Estimated by a model fitted to DFT

ML-HSE06 gives a nearest-neighbor pair of a Ni interstitial and a Si_Hf substitution in monoclinic HfO2 a fixed-charge binding energy (q = +3) of 1.49 eV. estimated HSE06 predicts that Fe on Al's site next to Si on Al's site in α-Al2O3 (space group R-3c) has an energy gain upon Fe_Al(+1) + Si_Al(+1) → Fe_Al–Si_Al(+2) of -0.32 eV. ML-estimated HSE06 predicts that the nearest-neighbour pair of an interstitial K atom and La substituting for Ga in β-Ga2O3 has a binding energy (positive if they attract) (La_Ga(0) + K_i(+1) → La_Ga–K_i(+1)) of 0.13 eV. estimated HSE06 predicts that the H_i-K_i complex in alpha-quartz SiO2 (space group P3221) has a pair binding energy (H_i(+1) + K_i(+1) → H_i–K_i(+2)) of -0.99 eV. ML-predicted HSE06 gives the 1NN complex of substitutional Al on the Si site with Fe occupying one Si site in silicon a binding energy associated with Al_Si(-1) + Fe_Si(+1) → Al_Si–Fe_Si(0) of 0.71 eV. ML-HSE06 gives a complex of one Ge atom in place of a host Zn atom and Na on the Zn sublattice at nearest-neighbour separation in wurtzite ZnO a pair binding energy (Ge_Zn(+2) + Na_Zn(-1) → Ge_Zn–Na_Zn(+1)) of 1.11 eV. surrogate HSE06 gives C on Ti's site next to interstitial Cr in anatase TiO2 (space group I41/amd) (remark: shallow levels aren't counted) a thermodynamic +6/+4 level above the valence band of 1.15 eV. ML-r2SCAN predicts that the +3 state of Y substituting Si and migrating via a Si vacancy in 4H-SiC has an activation energy for migration of 4.82 eV. ML-HSE06 gives La replacing a Zr atom next to an extra, interstitial Cl atom in monoclinic ZrO2 a binding energy of the +1 complex of 0.95 eV. estimated HSE06 gives Y on Ga's site next to interstitial Co in wurtzite GaN a binding energy (positive if they attract) (Y_Ga(0) + Co_i(+2) → Y_Ga–Co_i(+2)) of 0.22 eV. ML-r2SCAN predicts that interstitial H diffusion in LaAlO3 (space group R-3c) (rhombohedral, charge -1) has a diffusion barrier of 0.97 eV. ML-predicted HSE06 predicts that Cd on the Zn sublattice directly beside substitutional Sc on the Zn site in InGaZnO4 (space group P2/m) (an ordered alloy) has a binding energy of the +1 complex of 0.09 eV.